A fitted model's guesses for possibly hypothetical materials (not first-principles results):

ML-r2SCAN run on HfNbAl6 in P4/mmm finished: modulus of rigidity = 107 GPa
ML-r2SCAN run on a-Si0.66K0.34O0.394N0.731 (remark: a learned potential made the glass) finished: low-frequency dielectric constant = 8